Machine-learning estimates, not calculations

Formula	Space group	System	Theory	Result
theta-Al2O3	C2/m, monoclinic	vacancy–lutetium complex (VAl–LuAl)	estimated HSE06	binding energy E_b for Fermi level at the conduction band minimum (energy cost of separating the pair) 0.39 eV
baddeleyite-type HfO2	-	carbon–silicon complex (C_i–Si_Hf)	ML-HSE06	binding energy E_b for Si_Hf^{0} + C_i^{+1} -> (Si_Hf-C_i)^{+1} (energy cost of separating the pair) 2.36 eV
4H-SiC	P6_3mc, hexagonal	sulfur–lanthanum complex (SC–LaC)	surrogate HSE06	binding energy E_b for La_C^{-1} + S_C^{+2} -> (La_C-S_C)^{+1} (energy cost of separating the pair) 1.03 eV